ML estimates for materials that may not exist (not simulated directly):

VRuAs in F-43m, Ge(As) center, in the growth that favours it most | ML-r²SCAN with HSE06 band edges (remark: further charges may be stable) | defect formation energy at mid-gap: 0.57 eV
Cu2CdSiTe4(110) [I-42m]/CuGaO2(01-12) [R-3m] junction | ML-r²SCAN+rVV10 (remark: this method failed a lab check) | W_sep: 0.58 J/m^2
Ca2GaFe10Co2B5 in C222, neutral V(Ga) center, Ga-rich | ML-DFT (r2SCAN) | E_f: 2.36 eV
1T-TaSe2–single-layer Sb2Te3 interface | ML-r²SCAN+rVV10 | unrelaxed work of separation W_sep: 0.29 J/m^2
K2MoP2O9 in P2_1/c | ML-DFT (r2SCAN) | static k value: 7.6
In0.8125Ga0.1875As/ZnSe0.625Te0.375, strained to InP (001) | ML-HSE06 + spin-orbit coupling (remark: this method failed a lab check) | VBO (In0.8125Ga0.1875As relative to ZnSe0.625Te0.375): 0.47 eV
Na2Sc2ZrSe6 in C2/m | ML-G0W0 with spin-orbit coupling | predicted energy gap: 2.20 eV
Ba3SrIn9Sn6Pb3 in P4/mmm | ML-DFT (r2SCAN) | Drude plasma frequency: 3.76 eV